All results below come from a machine-learned surrogate that estimates what the named method would give; none is a calculation or measurement. Some random noise has been added.

The short answer is that the ML-HSE06 association energy (energy released on pairing, with all species neutral) for the nearest-neighbour pair of the Ta-on-Zn substitution and an empty In lattice site in InGaZnO4 (P2/m) is 4.71 eV.
The ML-HSE06 value of the neutral complex binding energy for one S atom adsorbed on the sheet immediately neighbouring Ni occupying one Te site in monolayer MoTe2 is 2.1 eV.
The neutral-state binding energy obtained with ML-HSE06 for an interstitial Li atom in the first coordination shell of P on the S sublattice in bulk 2H-MoS2 is 1.66 eV.
For Se on a host lattice site at the buried interface of NiB-covered Si(001) (remark: an idealized interface), we find the ML-r2SCAN bulk-to-interface segregation energy to be -1.6 eV.
The predicted solute segregation energy (energy with the dopant at its preferred interface site less that with it in the semiconductor) for the W interstitial placed at the LaGe-on-Si(110) interface (remark: an idealized interface), using ML-r2SCAN, is about -2.99 eV.
Entry for Re(0001) in contact with tetragonal zirconia-type HfO2(101) across an interface containing O at an areal density of 11.1 nm^-2 (remark: this method failed a lab check: a work of adhesion's change between two substrates): ML-r2SCAN+rVV10 work of separation after relaxation = 1.15 J/m2.
For the N_i defect at the interface between Sb and Si(111) (remark: an idealized interface), we find the ML-r2SCAN best-site segregation energy (interface minus semiconductor interior) to be about -1.3 eV.
[ML-r2SCAN] The film-substrate work of separation (including relaxation, with the impurity remaining on the surface where it is more stable) for Pd(111) in contact with β-silicon nitride-type Si3N4(10-10) across an interface containing 5.7 atoms of Cl per square nanometre (remark: not checked against measurements) is about 0.71 J/m².
If you need the pair dissociation energy (energy needed to split the neutral pair into isolated neutral defects) for the nearest-neighbour configuration of B at a site normally held by Be and B occupying one Be site in wurtzite BeO, ML-HSE06 gives 1.9 eV.
The short answer is that the ML-r2SCAN bulk-to-interface transfer energy (dopant energy at the best interface site minus that in the semiconductor) for one B atom in an interstitial position sitting between the Pb (fcc) film and the Si(111) surface (remark: an idealized interface) is -1.7 eV.
Note on Mg occupying one Si site at the junction of CoSi (FeSi type) and Si(110) (remark: an idealized interface): interface segregation energy with ML-r2SCAN is -2.60 eV.
Checked the ML-HSE06 pair binding strength (energy by which the neutral pair lies below its separate neutral constituents) for a single Ru adatom directly beside Te on the S sublattice in monolayer MoS2 and got 0.5 eV.
In the ML-HSE06 description of Ge containing an interstitial Cu atom attached to the N2V cluster, the trapping energy (energy released when the neutral cluster binds one more neutral interstitial) is 3.0 eV.
Evaluating the separation energy per unit area (after relaxation, impurity kept on the side that minimizes the energy) for the Ga(010)-on-ThO2(110) (fluorite structure) interface carrying F at a dose of 2.7e14 cm^-2 (remark: not checked against measurements) with ML-r2SCAN gives about 0.9 J/m².
ML-HSE06 predicts the sequential binding energy (energy with which the preformed neutral cluster holds one further neutral interstitial) for a complex of one vacancy and three Al on adjoining lattice sites in germanium with the Ru_i defect attached to be 2.9 eV.
Q: What is the ML-HSE06 neutral complex binding energy for the nearest-neighbour pair of the H interstitial and the Cu_Si substitutional defect in Si? A: 1.73 eV.
For reference, the ML-r2SCAN minimum segregation energy (interface minus semiconductor interior, at the most favourable site) for Bi on a host lattice site located at the Ge(001)/Tl (hcp) boundary (remark: an idealized interface) is -2.1 eV.
